Machine-learning estimates, not calculations

Q: What does ML-predicted r2SCAN+rVV10 give for hexagonal Ta4AlC3(0001) on a tetragonal Hf2Ge(112) substrate?
A: The ideal work of separation (W_sep) is 4.3 J/m^2.

Q: What does ML-predicted r2SCAN+rVV10 give for bct In(101) on a cubic K2PtCl6(111) substrate (remark: this method failed a lab check: work of separation)?
A: The ideal work of separation (W_sep) is 0.4 J/m^2.

Q: What does ML-predicted r2SCAN+rVV10 give for CuZn(110)/fluorite-type CeO2(110) (remark: this method failed a lab check: a work of adhesion's change between two substrates)?
A: The separation work is 1.4 J/m^2.

Task: estimate the ML-predicted r2SCAN+rVV10 result for AlB2-type ThNi2(10-11) on a CrB-type NiB(111) substrate.
Answer: ideal work of separation (W_sep) 3.6 J/m^2

Task: estimate the ML-predicted r2SCAN+rVV10 result for hexagonal Cd(0001) on a cubic TlBr(100) substrate (remark: this method failed a lab check: work of separation).
Answer: ideal work of separation (W_sep) 0.3 J/m^2

Task: estimate the ML-predicted r2SCAN+rVV10 result for cubic HfRu(111) on an orthorhombic GeSe(100) substrate (remark: this method failed a lab check: work of separation).
Answer: ideal work of separation (W_sep) 3.1 J/m^2

Task: estimate the ML-predicted r2SCAN+rVV10 result for Im-3m Mo(100) on Pm-3m PrHg(100).
Answer: ideal work of separation (W_sep) 3.2 J/m^2

Task: estimate the ML-predicted r2SCAN+rVV10 result for P4132 Nb3Al2C(100) on I23 Bi12GeO20(100) (remark: this method failed a lab check: work of separation).
Answer: ideal work of separation (W_sep) 2.4 J/m^2

Q: What does ML-predicted r2SCAN+rVV10 give for I4/mcm Fe2B(211) on Im-3m W(110)?
A: The ideal work of separation (W_sep) is 5.2 J/m^2.

Q: What does ML-predicted r2SCAN+rVV10 give for Pm-3m HoHg(100) on Pnma Ba3GeO(010) (remark: this method failed a lab check: work of separation)?
A: The ideal work of separation (W_sep) is 1.6 J/m^2.

Task: estimate the ML-predicted r2SCAN+rVV10 result for CrB-type TaB(010) on a tetragonal MoB(001) substrate.
Answer: ideal work of separation (W_sep) 7.2 J/m^2

Task: estimate the ML-predicted r2SCAN+rVV10 result for B1 HoS(100) on a cubic NbC(100) substrate.
Answer: ideal work of separation (W_sep) 1.5 J/m^2

Task: estimate the ML-predicted r2SCAN+rVV10 result for orthorhombic CuTe(001) on a tetragonal Sn(110) substrate.
Answer: ideal work of separation (W_sep) 0.6 J/m^2

Task: estimate the ML-predicted r2SCAN+rVV10 result for orthorhombic NiGe(001) on a face-centered cubic Pd(111) substrate.
Answer: ideal work of separation (W_sep) 3.4 J/m^2

Q: What does ML-predicted r2SCAN+rVV10 give for orthorhombic Ag2SO4(011) on an orthorhombic perovskite NdRhO3(001) substrate?
A: The ideal work of separation (W_sep) is 1.3 J/m^2.

Task: estimate the ML-predicted r2SCAN+rVV10 result for cubic LaRh2(111) on a β-TeO3(01-12) substrate (remark: this method failed a lab check: work of separation).
Answer: ideal work of separation (W_sep) 4.4 J/m^2